Approximate values: calculated results with some random noise added.

Entry for Sn_i migration in bixbyite scandium oxide (neutral charge state): approximate r2SCAN ΔE_m for 3D migration = 2.8 eV.
Question: For the Ti-N pair (Ti_Mg–N_O) in magnesium oxide, what is the transition level ε(2+/+) measured down from the CBM in approximate HSE06? Answer: about 6.22 eV.
If approximate r2SCAN+rVV10 with HSE06 band edges is used for a lanthanum oxychloride/tungsten diselenide van der Waals heterostructure (remark: this method failed a lab check: barrier for holes), the resulting hole barrier from WSe2 into LaOCl is about 2.88 eV.
Note on a MoSi2N4/W0.25Mo0.75Te2 van der Waals heterostructure: electron barrier from Mo0.75W0.25Te2 into MoSi2N4 with approximate r2SCAN+rVV10 with HSE06 band edges is about -0.37 eV.
Using approximate r2SCAN, we find that the metastable transition level ε(-/2-) measured from the VBM for the Sn-Sn pair (Sn_C–Sn_C) in diamond (carbon) (remark: Sn_C–Sn_C(-2) may not be converged) is 3.31 eV.
For the Y-Hf pair (Y_La–Hf_La) in A-lanthanum oxide, the approximate r2SCAN binding energy E_b (positive = bound) for (Hf_La–Y_La) (q = +1) from Hf_La (q = +1) + Y_La (q = 0) is about 0.03 eV.
With exchange and correlation described by approximate HSE06, the binding energy E_b (positive = bound) for Fermi level at the host's own trapped hole's level for the Ti-S pair (Ti_Hf–S_O) in monoclinic hafnium oxide (remark: S_O–Ti_Hf(+6) may not be converged; the host may rearrange around S_O–Ti_Hf(+6); S_O(+8) may not be converged) is 0.4 eV.
